Compound  Theory  Gibbs energy of GB segregation [eV]
selenium in iridium at 450 K  ML-r2SCAN meta-GGA  -1.46